Values estimated by a neural network for real and hypothetical materials (not simulated directly)

H4MgRb2 [Pnma, #62], In replacing Mg by ML-HSE (remark: further charges may be stable) -> (0/+) CTL above the VBM 3.78 eV
MoNb2O8 [P1, #1], interstitial Li atom by ML-DD-RSH-CAM (remark: further charges may be stable) -> (0/+) CTL above the VBM 3.85 eV
columbite-type MgNb2O6, N replacing O by ML-HSE (remark: further charges may be stable) -> (0/+) CTL above the VBM 1.91 eV
AgBaBiS3 [P2_1/m, #11], Ho replacing Ba by ML-HSE (remark: further charges may be stable; 4f levels left out) -> (0/+) CTL above the VBM 1.84 eV
MgSe2 [Pa-3, #205], O replacing Se by ML-HSE (remark: further charges may be stable) -> (0/+) CTL above the VBM 0.16 eV
C6H4CsNO3 [P2_1/c, #14], S replacing O by ML-r²SCAN+rVV10 with HSE06 band edges (remark: further charges may be stable) -> (0/+) CTL above the VBM 0.65 eV
AgAl2CuTe4 [I-4, #82], Al-on-Cu antisite by ML-HSE (remark: further charges may be stable) -> (0/+) CTL above the VBM 1.32 eV
Sb2Se3 [Pnma, #62], Te replacing Sb by ML-r²SCAN+rVV10 with HSE06 band edges (remark: further charges may be stable) -> (0/+) CTL above the VBM 0.91 eV
Mg2MoSe3 [P-1, #2], interstitial Mo by ML-HSE (remark: further charges may be stable) -> (0/+) CTL above the VBM 1.07 eV
Fr12Sc2Se3Te6 [Pc, #7], Cr replacing Fr by ML-HSE (remark: further charges may be stable) -> (0/+) CTL above the VBM 1.12 eV
AgBiS4Sr2 [Fmm2, #42], Bi-on-Sr antisite by ML-HSE (remark: further charges may be stable) -> (0/+) CTL above the VBM 1.30 eV
Sr2PtZrO6 [Fm-3m], Zr vacancy by ML-DD-RSH-CAM (remark: further charges may be stable) -> (0/+) CTL above the VBM 1.24 eV
Mo2O7Zn [P2_1, #4], interstitial Li atom by ML-DD-RSH-CAM (remark: further charges may be stable) -> (0/+) CTL above the VBM 5.50 eV
Ga6O14Sr5 [P2_1/c, #14], Si replacing Ga by ML-HSE (remark: further charges may be stable) -> (0/+) CTL above the VBM 4.79 eV
Cd4MgTe5 [R3m, #160], Te-on-Mg antisite by ML-HSE (remark: further charges may be stable) -> (0/+) CTL above the VBM 0.43 eV
AsLaSeSr [R3m, #160], Hf replacing La by ML-HSE (remark: further charges may be stable) -> (0/+) CTL above the VBM 1.33 eV
Sb2Te5Ti3 [I-43m, #217], Br replacing Te by ML-HSE (remark: further charges may be stable) -> (0/+) CTL above the VBM 0.88 eV
Cd2HgSeTe2 [Cmc2_1, #36], In replacing Cd by ML-r²SCAN+rVV10 with HSE06 band edges (remark: further charges may be stable) -> (0/+) CTL above the VBM 1.00 eV
Al2Hf2O7 [C2, #5], interstitial Hf by ML-r²SCAN with HSE06 band edges (remark: further charges may be stable) -> (0/+) CTL above the VBM 5.26 eV
BNa2O3Rb [Pmmn, #59], vacancy on the O sublattice by ML-r²SCAN with HSE06 band edges (remark: further charges may be stable) -> (0/+) CTL above the VBM 2.76 eV
SnSiO4 [Pc], As on Si's site by ML-r²SCAN (remark: further charges may be stable) -> (0/+) CTL above the VBM 3.69 eV
AcK2LaS4 [P2/m, #10], B replacing K by ML-HSE (remark: further charges may be stable) -> (0/+) CTL above the VBM 2.46 eV
BeSiAsP [Cc], S on P's site by ML-r²SCAN with HSE06 band edges (remark: further charges may be stable) -> (0/+) CTL above the VBM 1.58 eV
Bi6Mg8Pb [R-3, #148], C replacing Bi by ML-HSE (remark: further charges may be stable) -> (0/+) CTL above the VBM 0.01 eV
MoO6Y2 [P2_12_12_1, #19], vacancy on the Y sublattice by ML-HSE (remark: further charges may be stable) -> (0/+) CTL above the VBM 1.76 eV
InN [P6_3mc, #186], vacancy on the In sublattice by ML-HSE (remark: further charges may be stable) -> (0/+) CTL above the VBM 0.72 eV
B2BeO4 [P2_1, #4], interstitial O by ML-HSE (remark: further charges may be stable) -> (0/+) CTL above the VBM 1.48 eV
MgAlHgSbSe6 [P212121], interstitial Hg by ML-HSE (remark: further charges may be stable) -> (0/+) CTL above the VBM 1.39 eV
GeLi2NiO4 [P-1, #2], Ni-on-Li antisite by ML-r²SCAN with HSE06 band edges (remark: further charges may be stable) -> (0/+) CTL above the VBM 3.67 eV
Cs2Pd3Se4 [Fddd, #70], Bi replacing Se by ML-r²SCAN+rVV10 with HSE06 band edges (remark: further charges may be stable) -> (0/+) CTL above the VBM 0.28 eV
Al3C3Sc [P6_3/mmc, #194], C-on-Al antisite by ML-r²SCAN with HSE06 band edges (remark: further charges may be stable) -> (0/+) CTL above the VBM 0.73 eV
huntite (C4CaMg3O12), interstitial Mg by ML-HSE (remark: further charges may be stable) -> (0/+) CTL above the VBM 4.90 eV